Surrogate-model predictions for possibly hypothetical materials.

Calculations on InNi2Si (space group P4/mmm) with ML-DFT (r2SCAN) yield a μ_0M_s of 0.022 T.
With ML-r2SCAN+U, we obtain for MnNaClO6 (space group P312) a μ_0M_s of 0.025 T.
With ML-r2SCAN+U, we obtain for W3Ni7VMn2O16 (space group F222) a μ_0M_s of 0.065 T.
Calculations on SnIrCoMg (space group F-43m) with ML-DFT (r2SCAN) yield a μ_0M_s of 0.000 T.